Crystal & Theory & Remark & Estimated E$_g$ (Tauc) [eV] \\
\hline
amorphous Mg$_{0.7}$Si$_{0.2}$Nb$_{0.1}$O$_{0.452}$N$_{0.599}$ & ML-r2SCAN with HSE06's shift & a learned potential made the glass; this method failed a lab check & 3.45 \\
amorphous 78TeO$_2$·22MgO & ML-r2SCAN with HSE06's shift & a learned potential made the glass; this method failed a lab check & 3.70 \\
amorphous 48.4ZrO$_2$·32.6HfO$_2$·13.7ZnO·5.3La$_2$O$_3$ & ML-r2SCAN with HSE06's shift & a learned potential made the glass; this method failed a lab check & 5.19 \\
amorphous 37TeO$_2$·32CaO·24ZnO·7HfO$_2$ & ML-r2SCAN with HSE06's shift & a learned potential made the glass; this method failed a lab check & 3.82 \\